Machine-learning estimates, not calculations

estimated r2SCAN gives Al migration by the interstitial mechanism in HfO2 [Pca21] (polar orthorhombic, charge -1) a migration barrier of 1.52 eV.
estimated HSE06 predicts that La_{Al}–Na_{Al} in corundum (Al₂O₃) has an E_bind (energy released on pairing) for La_{Al}• + Na_{Al}× ⇌ (La_{Al}-Na_{Al})• of 1.2 eV.
ML-estimated HSE06 predicts that Li on Ga's site next to interstitial Mn in wurtzite GaN [P63mc] has an E_bind (energy released on pairing) for Fermi energy at mid-gap of 3.39 eV.
estimated HSE06 gives Cl on Si's site next to interstitial Na in 3C-SiC [F-43m] an E_bind (energy released on pairing) for Cl_{Si}• + Naᵢ• ⇌ (Cl_{Si}-Naᵢ)•• of 0.19 eV.